- MgTi2SiSnGe in Cm: ML-DFT-r2SCAN universal elastic anisotropy index 0.33